Surrogate-model predictions

At the ML-HSE06 level, the nearest-neighbour configuration of Cl at a site normally held by O and one P atom in place of a host O atom in β-Ga2O3 shows a complex binding energy with E_F at mid-gap of -0.13 eV.
At the ML-HSE06 level, the Si_Hf-W_Hf pair in polar orthorhombic HfO2 shows a pair binding energy (Si_Hf(-2) + W_Hf(-1) → Si_Hf–W_Hf(-3)) of 0.04 eV.
According to surrogate HSE06, Nb occupying one Zn site and Ga at a site normally held by Zn side by side in wurtzite ZnO (space group P63mc) has a complex binding energy for total charge +3 of -0.86 eV.
According to estimated HSE06, F replacing a Si atom beside F on the C site in 4H-SiC (remark: shallow levels aren't counted) has a location of ε(0/-1) above the valence band edge of 2.66 eV.
According to ML-predicted HSE06, a Ba_Ge substitution beside substitutional As on the Ge sublattice in SiGe, ordered as zinc blende (the real alloy is random) has a binding energy at E_F = the conduction band's bottom of 0.84 eV.
According to surrogate HSE06, Li at a site normally held by Zr directly beside substitutional Ba on the Zr site in monoclinic ZrO2 has a complex binding energy for total charge -5 of -0.46 eV.
At the ML-estimated HSE06 level, N on O's site next to Y on Hf's site in HfZrO4 (space group Pc) (an ordered alloy) shows a binding energy, neutral complex from neutral partners of 1.51 eV.
At the estimated HSE06 level, As at a Si site paired with a Na_i interstitial in α-quartz SiO2 (space group P3221) shows a reaction energy gain for As_Si(-1) + Na_i(+1) → As_Si–Na_i(0) of 1.65 eV.
According to estimated HSE06, La replacing an Al atom next to Na in place of one Al atom in α-Al2O3 has a binding energy (positive if they attract) (La_Al(0) + Na_Al(0) → La_Al–Na_Al(0)) of 1.13 eV.
At the estimated HSE06 level, substitutional Mg on the Ga sublattice paired with a missing N atom in wurtzite GaN shows a charge-conserving binding energy for Mg_Ga(-1) + v_N(+1) → Mg_Ga–v_N(0) of 0.95 eV.
According to ML-estimated HSE06, an iron interstitial next to an iron interstitial in diamond cubic Si (remark: shallow levels aren't counted) has a transition level above valence band (+2/+1) of 0.39 eV.
According to ML-predicted HSE06, the first-neighbour pair formed by a single N interstitial and an extra C atom between lattice sites in diamond (C) has an energy released by the reaction C_i(0) + N_i(0) → C_i–N_i(0) of 4.86 eV.
At the ML-predicted HSE06 level, a complex of a Be_Si substitution and substitutional Ta on the Si sublattice in orthorhombic Si2N2O (remark: shallow levels aren't counted) shows a transition level above valence band (-2/-3) of 6.09 eV.
According to ML-estimated HSE06, Ga on Al's site next to Te on N's site in 2H-AlN has a binding energy for E_F pinned at the conduction band's bottom of 0.68 eV.
At the ML-estimated HSE06 level, a complex of substitutional Br on the N sublattice and interstitial H in BN (space group F-43m) shows a binding energy (positive if they attract) (between neutral defects) of 2.57 eV.
At the estimated HSE06 level, Sb interstitial in charge state +1 in CaF2 (space group Fm-3m) (fluorite-type) shows an activation energy for migration of 1.14 eV.